Surrogate-model predictions

Ca(111) on LiGaO2(100) (β-NaFeO2 structure) by ML-estimated r2SCAN+rVV10 (remark: this method failed a lab check: a work of adhesion's change between two substrates) → work of separation 2.34 J/m²
rhombohedral B(01-12) covered by α-V3S(101) by ML-estimated r2SCAN+rVV10 (remark: this method failed a lab check: work of separation) → work of separation 4.01 J/m²
face-centered cubic Rh(111) covered by orthorhombic Nb3B4(001) by ML-estimated r2SCAN+rVV10 → work of separation 5.31 J/m²
tetragonal AgInSe2(110) covered by rhombohedral RbErS2(10-14) by ML-estimated r2SCAN+rVV10 → work of separation 0.5 J/m²
anti-ThCr2Si2-type La2BiO2(103) covered by TiSi2(111) [Fddd] by ML-estimated r2SCAN+rVV10 → work of separation 1.11 J/m²
cubic TmMg(100) covered by hexagonal WC(10-11) by ML-estimated r2SCAN+rVV10 → work of separation 3.64 J/m²
tetragonal Co2B(101) covered by orthorhombic VB(001) by ML-estimated r2SCAN+rVV10 → work of separation 5.66 J/m²
cubic InAs(110) covered by hexagonal TaB2(10-11) by ML-estimated r2SCAN+rVV10 (remark: this method failed a lab check: work of separation) → work of separation 1.26 J/m²